Estimates for ideal, clean interfaces

Within ML-r2SCAN+rVV10, a tetragonal PaAs2 (001)/hexagonal Al5C3N (0001) stack (remark: this method failed a lab check: work of separation) is found to have a work of separation W_sep of 0.57 J/m^2.

Within ML-r2SCAN+rVV10, I4/mcm Ta2B(001) on P-4m2 AlGaAs2(100) [zincblende (110)] (remark: this method failed a lab check: work of separation) is found to have a work of separation W_sep of 2.85 J/m^2.

Within ML-r2SCAN+rVV10, Fm-3m Al(111) on P3112 V6C5(0001) is found to have a work of separation W_sep of 4.07 J/m^2.

an orthorhombic V6Si5 (010)/cubic RbI (100) stack was studied in ML-r2SCAN+rVV10 (remark: this method failed a lab check: work of separation), where its work of separation W_sep equals 0.38 J/m^2.

Within ML-r2SCAN+rVV10, the CuAu (101)–scheelite-type HfGeO4 (001) interface (remark: this method failed a lab check: a work of adhesion's change between two substrates) is found to have a work of separation W_sep of 0.75 J/m^2.

Within ML-r2SCAN+rVV10, a cubic Au (110)/tetragonal TiAlN2 (001) [rock salt (100)] stack is found to have a work of separation W_sep of 2.12 J/m^2.

Within ML-r2SCAN+rVV10, a hexagonal CrSi2 (10-10)/tetragonal Ba3In2O6 (001) stack is found to have a work of separation W_sep of 2.08 J/m^2.

Within ML-r2SCAN+rVV10, P4/mbm Hf3Si2(100) on Pm-3m RuAl(111) is found to have a work of separation W_sep of 5.3 J/m^2.

Within ML-r2SCAN+rVV10, P42/mnm TiO2(110) on Cmc21 Si2N2O(110) is found to have a work of separation W_sep of 1.36 J/m^2.

Within ML-r2SCAN+rVV10, a cubic NdCd (110)/cubic NdZn (110) stack is found to have a work of separation W_sep of 2.35 J/m^2.

Within ML-r2SCAN+rVV10, an orthorhombic SiSe2 (110)/cubic RbF (100) stack is found to have a work of separation W_sep of 0.16 J/m^2.

Within ML-r2SCAN+rVV10, a cubic ScF3 (100)/cubic KF (100) stack is found to have a work of separation W_sep of 0.54 J/m^2.

an orthorhombic Cr3C2 (100)/cubic PbTiO3 (110) stack was studied in ML-r2SCAN+rVV10 (remark: this method failed a lab check: work of separation), where its work of separation W_sep equals 2.69 J/m^2.

a tetragonal TiGa3 (112)/monoclinic MoO2 (10-1) stack was studied in ML-r2SCAN+rVV10, where its work of separation W_sep equals 1.94 J/m^2.

Within ML-r2SCAN+rVV10, a rhombohedral LaCuO3 (01-12)/cubic Ta (110) stack is found to have a work of separation W_sep of 7.75 J/m^2.

Within ML-r2SCAN+rVV10, a monoclinic CoGe (110)/InSe (0001) [P-6m2] stack (remark: this method failed a lab check: work of separation) is found to have a work of separation W_sep of 0.72 J/m^2.